Estimates only: a machine-learned model predicted what each named method would give, and no value below is a calculation or measurement. Some random noise has been added.

Turning to TiN(001) on CrB-type NbB(010) with 9.6e14 atoms/cm² of F where the two meet (remark: this method has passed no lab check, and failed one on pairs that react), the ML-estimated r2SCAN+rVV10 relaxed film-substrate work of separation amounts to about 1.4 J/m2.
The ML-estimated r2SCAN result for the relaxed separation work (lower of the values for leaving the impurity on the film or on the substrate) of the AgMg(110)/Mg-ended aluminium diboride-type MgB2(0001) interface with 3.3 atoms of F per square nanometre (remark: not checked against measurements) is about 1.53 J/m².
Note on Pt(111) bonded to pseudobrookite-type Ta3N5(110) with H impurities at 1.2e15 cm⁻² in between (remark: this method failed its lab check): work of separation (relaxed, with the impurity staying on whichever surface gives the lower energy) with ML-estimated r2SCAN+rVV10 is about 1.0 J/m2.
For Mg(0001) on B-ended MgB2(0001) (aluminium diboride structure) with Mg at an areal density of 7.0 nm^-2 between them (remark: this method has passed no lab check, and failed one on pairs that react), the relaxed work of adhesion at the ML-estimated r2SCAN+rVV10 level of theory is 1.9 J/m2.
The ML-estimated r2SCAN+rVV10 interfacial work of separation (both surfaces relaxed, impurity retained by the one that binds it more strongly) for Ni(111) on ZrO2(111) (baddeleyite structure) with 5.1 atoms of O per square nanometre trapped beneath the film (remark: this method failed a lab check: a work of adhesion's change between two substrates) is 1.3 J/m².
Here the relaxed work of separation (impurity left on the energetically preferred surface) for the In(101)/TaN-ended Ta2N(11-21) (ε-Fe2N structure) junction incorporating Zr at a dose of 1.1e15 cm^-2 (remark: this method has passed no lab check, and failed one on pairs that react) is given by ML-estimated r2SCAN+rVV10 as 2.77 J/m2.
Method: ML-estimated r2SCAN+rVV10; property: relaxed separation work; structure: Sn(100) bonded to tetragonal zirconia-type ZrO2(001) with O at a dose of 1.2e15 cm^-2 in between (remark: this method failed a lab check: a work of adhesion's change between two substrates); value: 0.8 J/m².
For In(101) on Al-ended γ-LiAlO2-type LiAlO2(101) with 6.0e14 P atoms per square centimetre trapped beneath the film (remark: this method failed a lab check: a work of adhesion's change between two substrates), ML-estimated r2SCAN+rVV10 gives the work of separation as about 1.23 J/m².
System: the Mo(110)/CoSi(110) (FeSi structure) stack with an amount of H equivalent to 0.83 ML between the layers (remark: this method has passed no lab check, and failed one on pairs that react); functional: ML-estimated r2SCAN+rVV10; relaxed adhesion energy (work per area to split the interface, minimized over which surface keeps the impurity): about 2.0 J/m2.
